ML-r²SCAN gives Sc3Tl2Hg6P6Ir6 [No. 123] a lightness (L*) of 75.0.
ML-r²SCAN gives B4Rh3Zn [Pmm2] a lightness (L*) of 74.9.
ML-r²SCAN gives LaMg4Ga3 [P4/mmm] a lightness (L*) of 81.4.
ML-r²SCAN gives CaY4In5 [No. 123] a lightness (L*) of 82.3.
ML-r²SCAN predicts that Zr6ReZn5 [No. 65] has a lightness (L*) of 79.0.
ML-r²SCAN predicts that Mg7Ga [No. 225] has a lightness (L*) of 95.3.
ML-r²SCAN gives YRuSnC [P63mc] a lightness (L*) of 75.5.
ML-r²SCAN gives LaAg7 [No. 225] a lightness (L*) of 86.4.